Learned estimates of DFT results for materials that may not exist (not calculations)

Task: estimate the ML-r²SCAN+rVV10 result for Ba3CaS4 (Imma) (at 300 K).
Answer: anharmonic phonon linewidth as a percentage of phonon frequency (weighted by heat capacity) 3.0

Task: estimate the ML-r²SCAN+rVV10 result for LaSrAs (I4/mmm).
Answer: ε2^inter(1.5 eV) 8

Task: estimate the ML-DFT (r2SCAN) result for Cr5Ni6AgTe3S8 (P-6m2).
Answer: vF,rms 2.4 ×10⁵ m/s

Q: What does ML-HSE06+SOC give for the GaAs0.1875Sb0.8125–In0.3125Al0.6875As heterointerface on AlAs0.25P0.75(001)?
A: The predicted energy gap of In0.3125Al0.6875As is 1.4 eV.

Task: estimate the ML-r²SCAN+rVV10 result for BaZnSnS4 (Ama2).
Answer: Debye temperature ΘD based on the mean phonon frequency ⟨ω⟩ 358 K

Task: estimate the ML-DFT (r2SCAN) result for InZrSbO6 (P321).
Answer: hole Fröhlich parameter αh 6

Q: What does ML-DFT (r2SCAN) give for Mg2IrPdZn (P4/nmm)?
A: The ε2^inter(3 eV) is 10.

Q: What does ML-r²SCAN shifted to the HSE06 gap give for HfYbF7 (P21)?
A: The long-wavelength index of refraction is 1.40.

Task: estimate the ML-r²SCAN+rVV10 result for CsLiNpS3 (Cmcm).
Answer: mass-specific isochoric heat capacity at 298 K 0.29 J/g·K

Task: estimate the ML-r²SCAN+U result for Ni2IrO4 (Immm).
Answer: lattice vibrational free energy at 100 K 65 meV per atom

Task: estimate the ML-DFT (r2SCAN) result for Hf2NbGa (P4/mmm).
Answer: C12 117 GPa

Task: estimate the ML-r²SCAN+rVV10 result for CaDyInBr6 (P-31c).
Answer: ΔE to next CB 0.0 eV

Task: estimate the ML-r²SCAN shifted to the HSE06 gap result for Rb2GeTe3O12 (R-3m).
Answer: ideal PCE at 0.5 μm absorber thickness (direct transitions only) 2 %

Task: estimate the ML-r²SCAN+rVV10 result for α-B6O(0001) on rock-salt indium monotelluride (110).
Answer: closest atomic contact across the interface 2.3 Å

Q: What does ML-r²SCAN with HSE06's shift give for a-Hf0.72Al0.21Zr0.07Ox (remark: a learned potential made the glass; this method failed a lab check)?
A: The refractive index n at λ = 633 nm is 2.04.

Task: estimate the ML-r²SCAN+rVV10 result for CdSc4S5 (I4/m).
Answer: electronic DOS g(EF) 0.43 per eV per atom

Q: What does ML-DFT (r2SCAN) give for Y3Ge12B7 (P4mm)?
A: The C44 is 68 GPa.

Task: estimate the ML-DFT (r2SCAN) result for Ti5Be (Cmmm).
Answer: transverse elastic wave velocity vt 3.5 km/s

Task: estimate the ML-DFT (r2SCAN) result for β-bismuth fluoride (at 300 K).
Answer: 90% thermal conductivity accumulation frequency 255 cm⁻¹

Task: estimate the ML-r²SCAN+rVV10 result for V2CSb2 (R-3m).
Answer: formation energy per atom including spin-orbit coupling -0.3 eV/atom

Q: What does ML-r²SCAN+rVV10 give for Tc3GeAsAu (R-3m)?
A: The real relative permittivity (n² − k²) at 633 nm is 4.

Q: What does ML-DFT (r2SCAN) give for AsP3Pd4 (R3m)?
A: The ε2^inter(1.5 eV) is 24.

Task: estimate the ML-DFT (r2SCAN) result for YLaGe2O7 (C2).
Answer: maximum energy harvesting figure of merit 13.0 GPa

Task: estimate the ML-DFT (r2SCAN) result for SrCaGa2Fe2C (P3m1).
Answer: imaginary permittivity ε″ at 633 nm 15

Task: estimate the ML-DFT (r2SCAN) result for Ca3Th2PuN6 (C2/m).
Answer: spacing between the uppermost valence band and the next one of like spin 0.04 eV

Task: estimate the ML-DFT (r2SCAN) result for Ca7In2S10 (P1).
Answer: tensile modulus 72 GPa

Task: estimate the ML-DFT (r2SCAN) result for Ba3IrO5 (P21).
Answer: cell volume per atom 17 Å³/atom

Task: estimate the ML-DFT (r2SCAN) result for LaAgZn2 (Fm-3m).
Answer: ε2^inter(1 eV) 43

Q: What does ML-r²SCAN+U give for Sr2Cr3O8 (P-1)?
A: The lattice vibrational free energy at 50 K is 68 meV per atom.

Q: What does ML-r²SCAN+rVV10 give for Fd-3m Gd2Sn2O7(110) on Pmc21 AlGaN2(010) [wurtzite (10-10)]?
A: The closest atomic contact across the interface is 1.9 Å.

Q: What does ML-DFT (r2SCAN) give for TeIrPd2Au2O12 (P-6m2)?
A: The magnon bandwidth W is 128 meV.

Task: estimate the ML-r²SCAN+rVV10 shifted to the HSE06 gap result for LiZnPSe4 (I-4).
Answer: α_direct at λ = 589 nm 0 per μm